Estimated by a model fitted to DFT

{"formula": "diamond-cubic Ge", "case": "As on the Ge sublattice as a nearest neighbour of the Cu interstitial", "xc": "ML-predicted HSE06", "defect-pair binding energy for As_Ge(+1) + Cu_i(+1) → As_Ge–Cu_i(+2) [eV]": -0.3}
{"formula": "wurtzite AlN", "sg": "P63mc", "case": "C on the N sublattice as a nearest neighbour of N at an interstitial site", "xc": "ML-HSE06", "complex binding energy, C_N(0) + N_i(+1) → C_N–N_i(+1) [eV]": 2.27}
{"formula": "zinc-blende BAs", "case": "empty B lattice site directly beside Nb on the B sublattice", "xc": "ML-HSE06", "binding energy (positive if they attract) (Fermi level at mid-gap) [eV]": 1.98}
{"formula": "4H-SiC", "sg": "P63mc", "case": "complex of an Al_C substitution and Al at a Si site", "xc": "ML-estimated HSE06", "remark": "shallow levels aren't counted", "0/-1 ionization level above the VBM [eV]": 1.58}
{"formula": "zinc-blende CdTe", "sg": "F-43m", "case": "Zn replacing a Cd atom beside Li substituting for Cd", "xc": "ML-HSE06", "binding energy (positive if they attract) (Fermi level at the conduction band's bottom) [eV]": 0.01}
{"formula": "rutile TiO2", "sg": "P42/mnm", "case": "extra H atom between lattice sites and the La-on-Ti substitution side by side", "xc": "ML-predicted HSE06", "remark": "shallow levels aren't counted", "location of ε(+1/0) above the valence band edge [eV]": 0.44}
{"formula": "wurtzite GaN", "case": "Mo_Ga substitutional defect as a nearest neighbour of Al occupying one Ga site", "xc": "surrogate HSE06", "binding energy associated with Al_Ga(0) + Mo_Ga(+3) → Al_Ga–Mo_Ga(+3) [eV]": -0.16}
{"formula": "cassiterite (SnO2)", "case": "Ba_Sn substitution next to Cd replacing a Sn atom", "xc": "ML-predicted HSE06", "remark": "shallow levels aren't counted", "position of the 0/-1 level above the VBM [eV]": 1.2}